Machine-learning estimates, not calculations

Mo at a site normally held by In and substitutional Ta on the In site side by side in bixbyite In2O3 was studied in ML-estimated HSE06, where its fixed-charge binding energy (q = +3) equals -0.57 eV.
Al on Si's site next to a vacancy of Hf in hafnon (HfSiO4) was studied in ML-HSE06 (remark: shallow levels aren't counted), where its +1/0 charge-state transition energy above the VBM equals 0.95 eV.
Within ML-estimated HSE06, Cu on the Hf site next to Lu at a Hf site in baddeleyite-type HfO2 (remark: shallow levels aren't counted) is found to have a +1/0 thermodynamic level (from VBM) of 0.44 eV.
Within surrogate HSE06, Zr substituting for C next to O substituting for C in 4H-SiC is found to have a defect-pair binding energy for O_C(+1) + Zr_C(0) → O_C–Zr_C(+1) of 1.18 eV.
Within ML-predicted HSE06, Y replacing a Ga atom next to a missing O atom in monoclinic Ga2O3 is found to have a binding energy for all-neutral constituents of -0.02 eV.
Within estimated HSE06, Si at a site normally held by N next to one Li atom in an interstitial position in bulk hexagonal BN (remark: shallow levels aren't counted) is found to have a transition level above valence band (+2/+1) of 1.19 eV.
Interstitial Ca atoms, q = +2 in YOF (rhombohedral) was studied in estimated r2SCAN, where its migration energy equals 1.94 eV.
A nearest-neighbor pair of a copper atom at an interstitial site and nitrogen replacing a carbon atom in diamond was studied in ML-predicted HSE06 (remark: shallow levels aren't counted), where its +2/+1 thermodynamic level below the CBM equals 4.36 eV.
Within ML-estimated HSE06, Ca on Zr's site next to Mg on Zr's site in monoclinic ZrO2 (remark: shallow levels aren't counted) is found to have a charge transition level (-2/-4) below the conduction band minimum of 3.16 eV.
Within ML-estimated HSE06, the Cu_Ga-Te_N complex in wurtzite GaN (remark: shallow levels aren't counted) is found to have a E(0/-1) − E_VBM of 1.66 eV.
Within ML-estimated HSE06, a complex of aluminum substituting for silicon and phosphorus replacing a silicon atom in zinc-blende SiGe in F-43m (an ordered alloy) is found to have a binding energy with pair and constituents neutral of 1.41 eV.
Within ML-HSE06, a vacancy on the Ti sublattice immediately neighbouring As on the Ti sublattice in rutile TiO2 in P42/mnm is found to have a complex binding energy with E_F at the host's own trapped hole's level of 0.26 eV.
Sc on Zr's site next to interstitial H in Hf0.5Zr0.5O2 in hafnia's polar orthorhombic form, with Hf and Zr in alternate (001) planes was studied in surrogate HSE06 (remark: shallow levels aren't counted), where its thermodynamic charge transition level (+1/0) from the valence band equals 0.53 eV.
The P_S-Se_S complex in bulk 2H-MoS2 was studied in ML-HSE06, where its neutral binding energy equals -0.04 eV.
Within estimated HSE06, the Cd_La substitutional defect immediately neighbouring Nb substituting for La in hexagonal La2O3 in P-3m1 is found to have a pair binding energy at total charge -3 of 0.33 eV.
Pt on Si's site next to interstitial Cl in Si-I was studied in surrogate HSE06 (remark: shallow levels aren't counted), where its transition level above valence band (+1/0) equals 0.58 eV.